Q: What does ML-DFT-r2SCAN give for hexagonal HfPd$_6$Te$_2$ (#189)?
A: The ρ$_0$ × λ is 22.8 ×10⁻¹⁶ Ω m².

Task: estimate the ML-DFT-r2SCAN result for ErPbO4 (P2/c).
Answer: electron polaron binding energy E$_p$ 74 meV

Q: What does ML-r²SCAN+U give for monoclinic Cr(SeS$_3$)F (#14)?
A: The v$_l$ is 4.00 km s⁻¹.

Q: What does ML-r²SCAN+rVV10 give for tetragonal Si$_4$AlSb$_4$ (#137)?
A: The abs. cross section per particle volume (small sphere in water, 700–1350 nm) is 3.63 μm²/μm³.